formula	symmetry	method	efficiency of an ideal solar cell 0.5 μm thick by direct absorption [%]
Si3Ge9W4N24	P-1	ML-r2SCAN shifted to the HSE06 gap	4.4
C12H12NS2P	P21	ML-r2SCAN+rVV10 shifted to the HSE06 gap	0.7
FrCsO2	C2/c	ML-r2SCAN+rVV10 shifted to the HSE06 gap	1.5
LaCrGeBi2O9	Cmc21	ML-r2SCAN+U shifted to the HSE06 gap	6.2
CsYTe2	R-3m	ML-r2SCAN shifted to the HSE06 gap with spin–orbit coupling	6.4
Ac2Eu3Mo3Br3O15	P-1	ML-r2SCAN shifted to the HSE06 gap	19.4
K2CeScS4	P2/m	ML-r2SCAN+rVV10 shifted to the HSE06 gap	9.3
FrFe(SO4)2	P-1	ML-r2SCAN+U shifted to the HSE06 gap	0.5
C14H19NO5	P1	ML-r2SCAN+rVV10 shifted to the HSE06 gap	0.0
Sr2CaAs2S6	P-3m1	ML-r2SCAN+rVV10 shifted to the HSE06 gap	6.4
SrNi4O8	R-3m	ML-r2SCAN+U shifted to the HSE06 gap	17.4
Be2In2Se5	P-3m1	ML-r2SCAN+rVV10 shifted to the HSE06 gap	22.0
Li2O2	P42/mnm	ML-r2SCAN shifted to the HSE06 gap	0.1
Li2BaMnCl6	R3	ML-r2SCAN+U shifted to the HSE06 gap	0.0
AgLiTeSe3	P21/m	ML-r2SCAN+rVV10 shifted to the HSE06 gap	21.6
K4Ti2(PO4)Cl9	P21/c	ML-r2SCAN shifted to the HSE06 gap	0.1